{"formula": "BaFe2Te4", "sg": "I4/m", "xc": "ML-r²SCAN", "mh* (ab plane) [m₀]": 0.96}